# Approximate values from a learned model for known or invented materials (not calculations)

When amorphous Nd2O3 on monolayer WSe2 is calculated with ML-r²SCAN with hybrid band edges (remark: a learned potential made the glass; this method failed a lab check; 4f levels left out), the conduction band offset (Nd2O3 minus WSe2) is 2.7 eV. We ran ML-r²SCAN+rVV10 on Im-3m Ta(110) on P-31m Ta2N(11-2-1) (remark: this method failed a lab check) and found that its work per unit area to separate the interface into two free surfaces is 4.8 J m⁻².